IrTi on amorphous HfSiO4 by ML-r²SCAN (remark: a learned potential made the glass; this method failed a lab check) -> WF_eff 4.17 eV
β-Al₀.₇₅In₀.₅Ga₀.₇₅O₃/β-Ga₁.₂₅Al₀.₇₅O₃ heterojunction, (2̄01) orientation, at the in-plane lattice constant of β-Ga₂O₃ by an ML model of a dielectric-dependent hybrid + spin-orbit coupling (remark: this method failed a lab check) -> band offset VBM(first layer) − VBM(second layer) 0.41 eV
NbCoCu₆SiS (P3̄m1) by ML-r²SCAN -> Drude plasma energy ħΩ_p 2.88 eV
GeS₂ bilayer by ML-r2SCAN+rVV10 (remark: this method failed a lab check) -> work of separation W_sep 0.243 J/m^2
Y₃NbO₇ (I4̄) by ML-r²SCAN -> total (electronic + ionic) dielectric constant 34.0
CsFe(SeO₄)₂ (P3̄m1) by ML-HSE -> high-frequency dielectric constant 2.86
Ta₀.₄₅Y₀.₃₉Sr₀.₁₆O₁.₃₃₇N₀.₃₅₅ glass by ML-r²SCAN (remark: a learned potential made the glass) -> formation energy per atom -2.84 eV/atom
Co₃Ga (P4/mmm), (112) facet by ML-r²SCAN -> E_surf 1.92 J/m^2
Hf4CuGa3 (Pmm2), neutral Ga vacancy, Ga-rich by ML-r²SCAN -> defect formation energy 2.87 eV
1L-BiOI/As (0001) by ML-r2SCAN+rVV10 -> energy per unit area to separate the interface into unrelaxed slabs 0.23 J/m^2
Pnma Sn2S3(001) on Fm-3m BaO(100) by ML-r2SCAN+rVV10 (remark: this method failed a lab check) -> W_sep 0.38 J/m^2
Sb₆O₇(SeO₄)₂ (Ccc2), (010) facet, from the bulk band edges by ML-r²SCAN -> IP 6.58 eV